glassy Hf0.73Si0.2Nb0.07O2.04; ML-r²SCAN+rVV10 (remark: a learned potential made the glass); density: 7.6 g/cm³
amorphous La48Zr47Ge5 oxide; ML-r²SCAN+rVV10 (remark: a learned potential made the glass); density: 5.8 g/cm³
amorphous Cu27Al40Zr33; ML-r2SCAN (remark: a learned potential made the glass); density: 5.7 g/cm³
glassy Se0.65Ga0.35; ML-r²SCAN+rVV10 (remark: a learned potential made the glass); density: 4.7 g/cm³
glassy silicon calcium oxynitride (Ca/(Si+Ca) = 0.34, N/(N+O) = 0.4); ML-r²SCAN+rVV10 (remark: a learned potential made the glass); density: 2.8 g/cm³
glassy Hf0.38La0.31Ta0.31O2; ML-r²SCAN+rVV10 (remark: a learned potential made the glass); density: 8.0 g/cm³
glassy Se-S-Sb (25 at.% S and 25 at.% Sb, balance Se); ML-r²SCAN+rVV10 (remark: a learned potential made the glass); density: 4.4 g/cm³
glassy Hf0.82Y0.12Si0.06O1.94; ML-r²SCAN+rVV10 (remark: a learned potential made the glass); density: 8.6 g/cm³